Predictions of a model fitted to DFT for real and hypothetical materials.

Calculations on SnO(001) [P4/nmm] covered by AlGaN<sub>2</sub>(010) [Pmc2<sub>1</sub>] [wurtzite (10-10)] with ML-r2SCAN+rVV10 (remark: this method failed a lab check) yield a work of separation of 0.7 J/m².
Calculations on the amorphous SiO<sub>2</sub>/HfO<sub>2</sub> interface modified by an oxide layer of 75 at.% B and 25 at.% Ta on a cation basis with ML-r2SCAN meta-GGA (remark: a learned potential made the glass; this method failed a lab check; the HfO2 is largely crystalline) yield a threshold shift of -0.22 V.
With an ML model of a dielectric-dependent hybrid + SOC, we obtain for BaZrO3/AgTa0.25Nb0.75O3 on PbZr0.25Hf0.75O3(001) (remark: this method failed a lab check) an electron barrier from the first layer into the second of -1.9 eV.
Calculations on SbSc<sub>5</sub>Se<sub>4</sub> in C2/m, monoclinic with ML-r2SCAN meta-GGA yield an energy of formation of -1.7 eV per atom.